Estimates, from a fitted model

Columns: ML-estimated elastic constant C13 [GPa]; ML-estimated Debye θ [kelvin]; ML-estimated heat of formation [eV/atom]
CsF4Pr is 33 247 -3.9
SSi2 is 11 408 -0.38
CaAlO3 is 100 702 -3.2
CeAlS3 is 49 323 -1.9
Fe0.98Co0.02O2H2 is 32 441 -1.2
Mo5SiN0.15C1.85 is 200 477 -0.22
ScZn4 is 60 365 -0.34
H2O2Sr is 10 337 -2.0